Rough figures, taken from calculations and perturbed at random

Formula & Symmetry & System & Theory & Remark & Result \\
\hline
alpha-Al2O3 & R-3c & La on Al's site next to interstitial Cu & approximate hybrid DFT (HSE06) & the host may rearrange around La_Al–Cu_i(-1) & (+/-) level relative to the valence band maximum 7.2 eV \\
4H-SiC & P63mc & Al on Si's site & approximate hybrid DFT (HSE06) & - & (0/-) level relative to the valence band maximum 0.4 eV \\